Surrogate-model predictions

| Formula | Theory | Remark | Result |
|---|---|---|---|
| Fm-3m LiF(100) on I4/mcm SrS2(001) | estimated r²SCAN+rVV10 | - | work of interfacial separation 0.2 J/m^2 |
| Pd(001)–wurtzite-type GaN(11−20) interface | estimated r²SCAN+rVV10 | this method failed its lab check | work of separation (WoS) 2.3 J/m^2 |
| BAs(111)B [F-43m] on top of SiO2(001) [I-42d] | estimated r²SCAN+rVV10 | - | work of interfacial separation 1.46 J/m^2 |
| Ti3SiC2(10-12) [P63/mmc] on top of TiAl(001) [P4/mmm] | estimated r²SCAN+rVV10 | - | work of interfacial separation 4.19 J/m^2 |